These calculated values have been blurred a little, so none is exact.

System: the V_Zn-N_O complex in monoclinic InGaZnO4 (P2/m, no. 10, ordered alloy structure) (remark: N_O–v_Zn can rearrange into a lower defect); functional: approximate r²SCAN; metastable ε(−/2−) − Ev: about 0.60 eV.
[approximate r²SCAN] The metastable ε(7+/6+) − Ev for Al on Hf's site next to S on O's site in monoclinic HfO2 (P21/c) (remark: Al_Hf–S_O(+7) has rearranged away from the named sites; the host may rearrange around Al_Hf–S_O(+7); Al_Hf–S_O(+7) may not be converged; a level of Al_Hf–S_O may be missing) is about 0.70 eV.
Question: For the Ge_Al-Ga_Al complex in AlN, what is the metastable ε(0/−) − Ev in approximate r²SCAN? Answer: 3.2 eV.
Applied to the V_Zn-V_Zn complex in ZnSe (remark: v_Zn–v_Zn can rearrange into a lower defect), approximate HSE gives the metastable ε(−/2−) − Ev as about 0.98 eV.
The approximate HSE data give the metastable ε(3+/2+) − Ev for C on O's site next to Y on Hf's site in HfO2 (Pca21) (remark: the host may rearrange around C_O–Y_Hf(+3)) as 3.24 eV.
